Ca₂HfO₄ (Pbam), Sm_{Hf}, in the growth that favours it most by ML-r2SCAN with HSE06 band edges (remark: further charges may be stable) => formation energy for E_F in the middle of the band gap 0.1 eV